Sc<sub>3</sub>Ga<sub>2</sub>Al<sub>4</sub> in Cmcm, (010) face | ML-r2SCAN | surface formation energy 1.3 J/m2
R-3m CuAlO2(01-12) on P4/nmm BiOF(001) | ML-r2SCAN+rVV10 (remark: this method failed a lab check) | W<sub>sep</sub> 0.8 J/m2
ZrNi<sub>3</sub>C<sub>4</sub> in Pm-3m, neutral missing carbon atom (V<sub>C</sub>), C-rich regime | ML-r2SCAN | defect formation energy -0.8 eV
Nb<sub>3</sub>Si<sub>2</sub>(110)/ZnAl<sub>2</sub>O<sub>4</sub>(100) | ML-r2SCAN+rVV10 with HSE06 band edges (remark: this method failed a lab check) | Schottky barrier to the conduction band 2.1 eV